Machine-learning estimates, not calculations

tetragonal Ta2B(101)/hexagonal LiNbO2(0001) interface by surrogate r2SCAN+rVV10 (remark: this method failed a lab check: work of separation) => work of separation W_sep 1.2 J/m2
Mg(0001) on Ti-ended CaTiO3(010) (orthorhombic perovskite structure) by surrogate r2SCAN+rVV10 (remark: this method failed a lab check: a work of adhesion's change between two substrates) => work of separation W_sep 1.2 J/m2